Machine-learning estimates, not calculations

[ML-estimated r2SCAN+rVV10] P42/mnm MoO2(100) on R-3m Ba3P2O8(0001) (remark: this method failed a lab check: work of separation): work of separation = 0.53 J/m²